Surrogate-model predictions

With estimated r2SCAN+rVV10, we obtain for Pm-3m ScPt3(100) on F-43m AlAs(100) (remark: this method failed a lab check: work of separation) a work of separation W$_{sep}$ of 3.45 J/m^2.

With estimated r2SCAN+rVV10, we obtain for Hf$_{5}$Si$_{3}$ (0001) on a CaMg$_{2}$Bi$_{2}$ (0001) substrate (remark: this method failed a lab check: work of separation) a work of separation W$_{sep}$ of 2.47 J/m^2.

With estimated r2SCAN+rVV10, we obtain for ZrB$_{2}$ (10-11) on an YH$_{2}$ (111) substrate a work of separation W$_{sep}$ of 2.03 J/m^2.

With estimated r2SCAN+rVV10, we obtain for Ti$_{3}$Al (10-10) on a Mg$_{2}$Sn (111) substrate (remark: this method failed a lab check: work of separation) a work of separation W$_{sep}$ of 1.96 J/m^2.

Calculations on P4/mmm TiAl(110) on Fm-3m Ni(100) with estimated r2SCAN+rVV10 yield a work of separation W$_{sep}$ of 4.93 J/m^2.

With estimated r2SCAN+rVV10, we obtain for Tl (0001) in contact with TiO2-terminated SrTiO$_{3}$ (001) (remark: this method failed a lab check: a work of adhesion's change between two substrates) a work of separation W$_{sep}$ of 0.65 J/m^2.

Calculations on CuInO$_{2}$ (11-20) on a NdOCl (001) substrate with estimated r2SCAN+rVV10 yield a work of separation W$_{sep}$ of 0.57 J/m^2.

Calculations on CoPt (100) on a VN (100) substrate with estimated r2SCAN+rVV10 yield a work of separation W$_{sep}$ of 3.06 J/m^2.

With estimated r2SCAN+rVV10, we obtain for ScSe (100) on a NiSi$_{2}$ (111) substrate a work of separation W$_{sep}$ of 1.66 J/m^2.

With estimated r2SCAN+rVV10, we obtain for Fm-3m Au(111) on P42/mnm RuO2(100) a work of separation W$_{sep}$ of 1.03 J/m^2.

With estimated r2SCAN+rVV10, we obtain for ScAl$_{3}$ (110) on a Mn$_{2}$Au (110) substrate a work of separation W$_{sep}$ of 2.5 J/m^2.

Calculations on NbAs (001) on a KSnAs (10-10) substrate with estimated r2SCAN+rVV10 (remark: this method failed a lab check: work of separation) yield a work of separation W$_{sep}$ of 2.03 J/m^2.

With estimated r2SCAN+rVV10, we obtain for CaS (100) on an InS (100) substrate a work of separation W$_{sep}$ of 0.5 J/m^2.

Calculations on Immm Nb3B4(101) on Pnma BaH2(011) with estimated r2SCAN+rVV10 (remark: this method failed a lab check: work of separation) yield a work of separation W$_{sep}$ of 1.76 J/m^2.

Calculations on Cmcm NbB(001) on Cmcm TiSi2(001) with estimated r2SCAN+rVV10 yield a work of separation W$_{sep}$ of 3.28 J/m^2.

Calculations on TaP (103) on a ZnO (10-10) substrate with estimated r2SCAN+rVV10 (remark: this method failed a lab check: work of separation) yield a work of separation W$_{sep}$ of 1.53 J/m^2.

Calculations on P-3m1 Ag2F(10-10) on P-4m2 HgCdTe2(001) [zincblende (100)] with estimated r2SCAN+rVV10 (remark: this method failed a lab check: work of separation) yield a work of separation W$_{sep}$ of 0.65 J/m^2.

With estimated r2SCAN+rVV10, we obtain for LaPd$_{3}$ (100) on a Ti$_{5}$Si$_{4}$ (001) substrate a work of separation W$_{sep}$ of 4.11 J/m^2.

Calculations on P63mc AlN(10-10) on C2/c Al2Ge2O7(100) with estimated r2SCAN+rVV10 yield a work of separation W$_{sep}$ of 2 J/m^2.

Calculations on PtSe$_{2}$ (0001) on a CoSn$_{2}$ (101) substrate with estimated r2SCAN+rVV10 yield a work of separation W$_{sep}$ of 0.61 J/m^2.

Calculations on TiAlN$_{2}$ (110) [rock salt (100)] on a CaSe (100) substrate with estimated r2SCAN+rVV10 (remark: this method failed a lab check: work of separation) yield a work of separation W$_{sep}$ of 0.61 J/m^2.

With estimated r2SCAN+rVV10, we obtain for I4/mmm OsAl2(001) on F-43m AlSb(110) a work of separation W$_{sep}$ of 1.37 J/m^2.

With estimated r2SCAN+rVV10, we obtain for Pd$_{16}$S$_{7}$ (110) on a SiTe$_{2}$ (01-11) substrate a work of separation W$_{sep}$ of 1.88 J/m^2.

Calculations on YIr$_{2}$ (100) on a Cu (111) substrate with estimated r2SCAN+rVV10 yield a work of separation W$_{sep}$ of 3.21 J/m^2.

Calculations on Fm-3m K2Te(110) on R-3m KNdS2(10-14) with estimated r2SCAN+rVV10 yield a work of separation W$_{sep}$ of 0.35 J/m^2.

Calculations on Fe (110) on an Y$_{3}$Ge$_{5}$ (001) substrate with estimated r2SCAN+rVV10 yield a work of separation W$_{sep}$ of 2.88 J/m^2.

With estimated r2SCAN+rVV10, we obtain for Sc(0001) on HfO2(101) (tetragonal zirconia structure) (remark: this method failed a lab check: a work of adhesion's change between two substrates) a work of separation W$_{sep}$ of 2.15 J/m^2.

Calculations on BaPd (010) on a GaO$_{2}$H (100) substrate with estimated r2SCAN+rVV10 (remark: this method failed a lab check: work of separation) yield a work of separation W$_{sep}$ of 0.84 J/m^2.

Calculations on CoAl(110) on YOF(0001) (rhombohedral oxyfluoride structure) with estimated r2SCAN+rVV10 (remark: this method failed a lab check: a work of adhesion's change between two substrates) yield a work of separation W$_{sep}$ of 0.38 J/m^2.

Calculations on ScAs (100) on a Nb (110) substrate with estimated r2SCAN+rVV10 yield a work of separation W$_{sep}$ of 2.96 J/m^2.

Calculations on NbAs (103) on a Nb (100) substrate with estimated r2SCAN+rVV10 yield a work of separation W$_{sep}$ of 3.55 J/m^2.

With estimated r2SCAN+rVV10, we obtain for HgIn (10-14) on a Sc$_{2}$O$_{2}$S (0001) substrate (remark: this method failed a lab check: work of separation) a work of separation W$_{sep}$ of 0.47 J/m^2.